Properties predicted by machine learning for known or invented materials

V11W (Immm); ML-r²SCAN; shear modulus G 39.6 GPa
B₁₅InNi₈Se₄₈Sn₈ (R3); ML-r2SCAN+U; shear modulus G 20.2 GPa